Output of a DFT surrogate for possibly hypothetical materials.

- Ga3Zn2Al3Mn [Cmcm]: ML-DFT-r2SCAN K0 80 GPa
- SrZrO3/Ba0.5Pb0.5Sn0.25Ti0.75O3 on SrZrO3(001): an ML model of a dielectric-dependent hybrid with spin–orbit coupling (remark: this method failed a lab check) valence-band offset (SrZrO3 minus Ba0.5Pb0.5Sn0.25Ti0.75O3) -1.03 eV
- RbAuO4H4 [Cc], oxygen vacancy (V_O) diffusion, ion charge: -2, path: the easiest: ML-HSE06 on a learned potential's paths activation barrier for hopping 0.87 eV
- Zn0.125Cd0.6875Mg0.1875S/indium phosphide heterojunction (substrate: InP(001)): ML-HSE06 with spin–orbit coupling (remark: this method failed a lab check) conduction-band offset (InP minus Zn0.125Cd0.6875Mg0.1875S) -0.06 eV
- AlAs1−xPx (x = 0.125)/InxAl1−xP (x = 0.375) heterojunction (substrate: GaAs(001)): ML-HSE06 with spin–orbit coupling (remark: this method failed a lab check) valence-band offset (AlAs0.875P0.125 minus In0.375Al0.625P) 0.20 eV
- AlAs1−xPx (x = 0.125)/AlAs1−xPx (x = 0.625) heterojunction (substrate: GaAs(001)): ML-HSE06 with spin–orbit coupling (remark: this method failed a lab check) valence-band offset (AlAs0.875P0.125 minus AlAs0.375P0.625) 0.15 eV
- Zr3P [Pnma]: ML-DFT-PBEsol electrical resistivity at 300 K 162 uOhm cm
- Cd5BeK2Te7 [Pnma]: ML-DFT-HSE06 predicted band gap 2.05 eV
- RhCa2Ba3 [Cm]: ML-DFT-r2SCAN ΔHf -0.13 eV per atom
- Al3Ca [Pmmn]: ML-DFT-r2SCAN predicted band gap 0.00 eV
- Nb4N5 on α-Ga2O3(0001): ML-DFT-r2SCAN interface energy per unit area 0.07 J/m2
- GaPt2Mg3 [P4/mmm]: ML-DFT-r2SCAN predicted band gap 0.00 eV
- Zn2AgLa8 [C2/m]: ML-DFT-r2SCAN shear modulus of elasticity 13.1 GPa
- Co2YSi4 [Pnma], (100) face: ML-DFT-r2SCAN vacuum work function 3.75 eV
- barium bismuthate (111) (C2/m)/Ca3BiN(110) (Pm-3m) heterostructure: ML-r2SCAN+rVV10 with HSE06 band edges valence-band offset (BaBiO3 minus Ca3BiN) -1.06 eV
- Sc2MgB6 [R-3m]: ML-DFT-r2SCAN K0 176 GPa
- Hf2PbO6 [Pbcn]: ML-r2SCANh (remark: without LO-TO splitting) highest phonon wavenumber at q = 0 (without LO–TO splitting) 754 cm^-1
- amorphous Ta2O5-TeO2-TiO2 (molar ratio 27.4:49.7:22.9): ML-DFT-r2SCAN (remark: a learned potential made the glass) predicted Eg (with band tails) 2.82 eV
- Ga2Te2Se [Imm2], (010) surface, from the bulk band edges: ML-r2SCAN+rVV10 E_vac − E_VBM 5.54 eV
- EuGeSiS4 [Cc]: ML-DFT-HSE06 predicted band gap 2.41 eV
- gold(111) (Fm-3m)/zinc tin antimonide (110) (I-42d): ML-r2SCAN+rVV10 with HSE06 band edges (remark: this method failed a lab check) Schottky barrier height for electrons 0.23 eV
- Nb3Ir on amorphous ZrO2: ML-DFT-r2SCAN (remark: a learned potential made the glass) unrelaxed work of adhesion 3.34 J/m2
- Pt5Pd5Sr2 [Pmmm], (101) face: ML-DFT-r2SCAN r²SCAN adsorption energy of H2O -0.87 eV
- Pt2BaO3 [P4_12_12], evaluated at temperature T = 300 K: ML-DFT-r2SCAN kL (no isotope scattering) 2.80 W/(m K)